Values estimated by a neural network for possibly hypothetical materials (not simulated directly).

V2Mg9Pt (Cmme); ML-r2SCAN meta-GGA; plasma frequency: 3.02 eV